{"formula": "BeNaBiS3", "sg": "P21/m", "xc": "ML-HSE", "estimated E_gap [eV]": 2.53}
{"formula": "Li₂MgS₂Se₂Si", "sg": "C2", "xc": "an ML model of an optimally tuned hybrid with spin-orbit coupling", "estimated E_gap [eV]": 4.73}
{"formula": "Ga₅Ho₂Rh₃", "sg": "Ibam", "xc": "ML-HSE", "remark": "4f levels left out", "estimated E_gap [eV]": 0.00}
{"formula": "Ag₃BeLa₃P₆Zn₂", "sg": "Pbca", "xc": "ML-HSE06 with spin-orbit coupling", "estimated E_gap [eV]": 0.59}
{"formula": "Cs₂₄La₈O₄₈P₁₅Sc", "sg": "P3m1", "xc": "ML-DD-RSH-CAM", "estimated E_gap [eV]": 4.61}
{"formula": "Na2LiAsSe4", "sg": "I-42m", "xc": "ML-HSE", "estimated E_gap [eV]": 1.68}
{"formula": "Rb2WO4", "sg": "C2", "xc": "ML-G0W0 with spin-orbit coupling", "estimated E_gap [eV]": 7.45}
{"formula": "SnHfO4", "sg": "P2/c", "xc": "ML-HSE", "estimated E_gap [eV]": 5.22}
{"formula": "Cu2ZnGeTe2Se2", "sg": "C2", "xc": "ML-HSE06+D3", "estimated E_gap [eV]": 0.77}
{"formula": "Cl₆HgNa₂P", "sg": "Amm2", "xc": "ML-HSE", "estimated E_gap [eV]": 2.38}
{"formula": "Bi₃CrIrMnO₁₂", "sg": "I4/mmm", "xc": "ML-HSE", "estimated E_gap [eV]": 0.00}
{"formula": "O₃Sn₂Sr", "sg": "Immm", "xc": "ML-HSE", "estimated E_gap [eV]": 1.43}
{"formula": "I₂OV", "sg": "Pmmn", "xc": "ML-HSE06+D3", "estimated E_gap [eV]": 0.52}
{"formula": "S₁₄Si₂SnY₆", "sg": "R3c", "xc": "ML-HSE", "estimated E_gap [eV]": 2.47}
{"formula": "PtGeSe4", "sg": "P2/m", "xc": "ML-HSE", "estimated E_gap [eV]": 0.67}
{"formula": "K2PbMn(NO2)6", "sg": "Fm-3", "xc": "ML-HSE", "estimated E_gap [eV]": 3.30}
{"formula": "Ag₃F₇Na", "sg": "C2/c", "xc": "ML-HSE", "estimated E_gap [eV]": 2.26}
{"formula": "AgTi8P4S8", "sg": "I-4m2", "xc": "ML-HSE", "estimated E_gap [eV]": 0.00}
{"formula": "C₁₀H₂₄N₂NiO₆", "sg": "P6₃/mcm", "xc": "ML-HSE", "estimated E_gap [eV]": 5.28}
{"formula": "In2Te3Pt4Se6", "sg": "R-3m", "xc": "ML-HSE", "estimated E_gap [eV]": 0.00}
{"formula": "LaO₂₄Sb₂W₄Y₅", "sg": "P2", "xc": "ML-HSE", "estimated E_gap [eV]": 2.89}
{"formula": "CaCuMo₃Na₃O₁₂", "sg": "Ia3̄", "xc": "ML-HSE", "estimated E_gap [eV]": 2.61}
{"formula": "Li₃ScSe₆Y₂", "sg": "C2/m", "xc": "ML-HSE", "estimated E_gap [eV]": 2.29}
{"formula": "Gd16GeC7S8", "sg": "P-1", "xc": "ML-HSE", "estimated E_gap [eV]": 0.00}
{"formula": "BaGaGe₅LaS₅Se₄", "sg": "I4/mmm", "xc": "ML-HSE", "estimated E_gap [eV]": 1.42}
{"formula": "F₆HfMn", "sg": "R3̄", "xc": "ML-GW (G0W0 from r²SCAN)", "estimated E_gap [eV]": 7.91}
{"formula": "BaCeCuS₃", "sg": "I4/m", "xc": "ML-HSE", "estimated E_gap [eV]": 2.01}
{"formula": "Br₆Cs₂KU", "sg": "Fm3̄m", "xc": "ML-HSE", "estimated E_gap [eV]": 2.89}
{"formula": "Rb2CoNiAs2", "sg": "P4/mmm", "xc": "ML-HSE", "estimated E_gap [eV]": 0.00}
{"formula": "Be₄Mg₃Se₆Te₃Zn₂", "sg": "Pca2₁", "xc": "ML-DD-RSH-CAM with spin-orbit coupling", "estimated E_gap [eV]": 3.52}
{"formula": "HgMg₂S₃", "sg": "Fdd2", "xc": "ML-HSE", "estimated E_gap [eV]": 2.80}
{"formula": "As₇Ni₁₂Pr₂", "sg": "P3̄", "xc": "ML-HSE", "remark": "4f levels left out", "estimated E_gap [eV]": 0.00}